These calculated values have been blurred a little, so none is exact

ZnTe in F-43m, Sn migration by the interstitial mechanism, zinc-blende, charge +2
functional: approximate r2SCAN
migration enthalpy (in all three dimensions): 0.34 eV

SiGe, ordered as zinc blende (the real alloy is random), B on Ge's site next to B on Ge's site
functional: approximate HSE06
binding energy at E_F = the valence band's top: -0.27 eV